Estimates, from a fitted model

ML-estimated bulk modulus [GPa]
SrNd₂V₂SnO₁₁ is 98
C₇N₈ is 202
PSSr is 46.1
Ag₆Co₇Be₁₆ is 149
Y₂Pt₂S₇ is 79
Nb₂Pd is 199
Zn0.384Mg1.536Ti1.04O4 is 160
Ba3Lu2O6 is 96